Machine-learning estimates, not calculations

A F-on-C substitution neighboring a C self-interstitial in 4H-SiC (P6_3mc) was studied in surrogate hybrid DFT (HSE06), where its pairing energy (positive if bound) for F_{C}[1+] + C_{i}[2-] ⇌ (F_{C}-C_{i})[1-] equals 4.81 eV.
An interstitial F atom neighboring an interstitial Fe atom in diamond cubic Si was studied in estimated hybrid DFT (HSE06), where its pairing energy (positive if bound) for EF = Ev + Eg/2 equals 0.53 eV.
A Zr-on-In substitution neighboring an O vacancy in InGaZnO4 (P2/m) (chemically ordered alloy) was studied in estimated hybrid DFT (HSE06) (remark: shallow levels aren't counted), where its ε(3+/1+) − Ev equals 2.42 eV.
Within surrogate hybrid DFT (HSE06), a F-on-Ge substitution neighboring an interstitial Fe atom in zinc blende SiGe (F-43m) (chemically ordered alloy) is found to have a pairing energy (positive if bound) for F_{Ge}[1+] + Fe_{i}[1+] ⇌ (F_{Ge}-Fe_{i})[2+] of 0.74 eV.
Within estimated hybrid DFT (HSE06), a P-on-O substitution neighboring an interstitial H atom in alpha-Al2O3 (R-3c) is found to have a pairing energy (positive if bound) for P_{O}[1-] + H_{i}[1+] ⇌ (P_{O}-H_{i})[0] of 2.45 eV.
A Cd-on-Hf substitution neighboring a Si-on-Hf substitution in m-HfO2 was studied in ML-estimated hybrid DFT (HSE06) (remark: shallow levels aren't counted), where its ε(3-/4-) − Ev equals 5.47 eV.
Within ML-hybrid DFT (HSE06), a P-on-N substitution neighboring a N vacancy in wurtzite AlN (P6_3mc) (remark: shallow levels aren't counted) is found to have an ε(2+/1+) − Ev of 0.99 eV.
Within estimated hybrid DFT (HSE06), As on N's site next to interstitial K in wurtzite GaN (P63mc) (remark: shallow levels aren't counted) is found to have an ε(2+/1+) − Ev of 0.05 eV.
Within estimated hybrid DFT (HSE06), a Ca-on-Zr substitution neighboring an interstitial Cl atom in monoclinic ZrO2 (P2_1/c) is found to have a pairing energy (positive if bound) for neutral defects of 2.06 eV.
Within ML-hybrid DFT (HSE06), a Mg-on-Si substitution neighboring an Y-on-Si substitution in alpha-quartz SiO2 (remark: shallow levels aren't counted) is found to have an ε(1-/2-) − Ev of 4.31 eV.
Within surrogate hybrid DFT (HSE06), Nb on Ti's site next to Te on O's site in anatase TiO2 (I41/amd) is found to have a pairing energy (positive if bound) for neutral defects of -0.01 eV.
A Hf-on-Ga substitution neighboring an interstitial Na atom in zinc blende GaAs (F-43m) was studied in ML-hybrid DFT (HSE06) (remark: shallow levels aren't counted), where its ε(2+/0) − Ev equals 1.22 eV.